# Surrogate-model predictions for possibly hypothetical materials (not first-principles results)

When an Al0.6In0.4O1.29N0.14/Si gate stack is calculated with ML-r2SCAN with hybrid band edges (remark: a learned potential made the glass; this method failed a lab check), the ΔEc (insulator relative to the semiconductor) is -0.4 eV.
We ran ML-r2SCAN+rVV10 on K2SnTe2S [C2/m] and found that its hole mass is 1.1 m₀.
We ran ML-r2SCAN on the interface between ZrNi2Ga and ZnTe(001) and found that its interface energy E_int is 0.4 J/m2.
When AgCd2GaS4 [P2] is calculated with ML-r2SCAN and HSE06, the εs is 9.